Calculated results with some random noise added

approximate HSE06 run on β-Ga2O3 (C2/m), extra Ga atom between lattice sites paired with Be substituting for Ga at nearest-neighbour distance (remark: Be_Ga–Ga_i(+2) has rearranged away from the named sites) finished: binding energy (positive if they attract) (between neutral defects) = 4.46 eV
approximate HSE06 run on silicon, complex of P at a site normally held by Si and the C_Si substitutional defect at nearest-neighbour separation finished: complex binding energy for total charge -1 = 0.63 eV
approximate HSE06 run on α-Al2O3, nearest-neighbour configuration of the Hf_Al substitutional defect and a single Ca atom replacing Al finished: binding energy associated with Ca_Al(+1) + Hf_Al(+1) → Ca_Al–Hf_Al(+2) = -0.14 eV
approximate HSE06 run on wurtzite ZnO, Sn on the Zn sublattice as a nearest neighbour of the Zn vacancy finished: location of ε(+2/+1) above the valence band edge = -0.61 eV
approximate HSE06 run on HfO2 (Pca21), F on O's site next to interstitial H finished: reaction energy gain for F_O(+1) + H_i(-1) → F_O–H_i(0) = 0.44 eV
approximate HSE06 run on 4H-SiC, complex of C occupying one Si site and the Si-on-C substitution at nearest-neighbour separation finished: E(+1/0) − E_VBM = 0.63 eV
approximate r2SCAN run on GaAs, K_int in the +1 charge state, zinc-blende finished: kinetic barrier to long-range diffusion (in all three dimensions) = 1.51 eV
approximate HSE06 run on monoclinic ZrO2 (P21/c), Ca_Zr-H_i pair (remark: the host may rearrange around Ca_Zr–H_i(+1); the host may rearrange around Ca_Zr(0)) finished: pair binding energy (Ca_Zr(0) + H_i(+1) → Ca_Zr–H_i(+1)) = 0.46 eV
approximate HSE06 run on wurtzite GaN, H at an interstitial site paired with Mg on the Ga sublattice at nearest-neighbour distance finished: neutral-state association energy = 3.76 eV
approximate r2SCAN run on hexagonal La2O3, substitutional N on the O sublattice diffusing with a O vacancy, q = +1 finished: kinetic barrier to long-range diffusion (within the (0 0 1) plane) = 0.36 eV
approximate HSE06 run on α-quartz GeO2, missing germanium atom (remark: v_Ge can rearrange into a lower defect) finished: transition level above valence band (0/-2) = 3.59 eV
approximate HSE06 run on HfZrO4 (Pc), C at a site normally held by O next to a single N atom replacing O, an ordered alloy (remark: a level of C_O–N_O may be missing) finished: binding energy of the pair in charge state -1 = 1.16 eV
approximate HSE06 run on bixbyite In2O3 (Ia-3), N on O's site next to Sn on In's site finished: energy lowering upon pairing, N_O(+1) + Sn_In(+1) → N_O–Sn_In(+2) = -0.21 eV
approximate HSE06 run on wurtzite AlN (P63mc), complex of a single C atom replacing N and the Ge-on-Al substitution at nearest-neighbour separation finished: binding energy (attraction positive) for C_N(-1) + Ge_Al(+1) → C_N–Ge_Al(0) = 1.6 eV
approximate HSE06 run on crystalline InGaZnO4, with Ga and Zn ordered in rows, Zn_Ga-V_In complex (remark: the host may rearrange around Zn_Ga–v_In(-1); Zn_Ga–v_In can rearrange into a lower defect; the host may rearrange around v_In(0)) finished: binding energy (positive if they attract) (Zn_Ga(-1) + v_In(0) → Zn_Ga–v_In(-1)) = 0.36 eV
approximate HSE06 run on periclase (MgO), B at a Mg site next to Sc on the Mg site finished: pair binding energy (B_Mg(+1) + Sc_Mg(+1) → B_Mg–Sc_Mg(+2)) = 0.3 eV
approximate HSE06 run on rhombohedral LaAlO3, Si_Al-Sr_La complex finished: energy released by the reaction Si_Al(+1) + Sr_La(0) → Si_Al–Sr_La(+1) = -0.44 eV
approximate HSE06 run on alpha-quartz SiO2, interstitial Li atom immediately neighbouring Ge substituting for Si finished: transition level above valence band (+1/-1) = 5.08 eV
approximate HSE06 run on bulk 2H-WS2, N_S substitutional defect and N at a site normally held by S on neighbouring sites finished: equilibrium binding energy at the valence band's top = 0.03 eV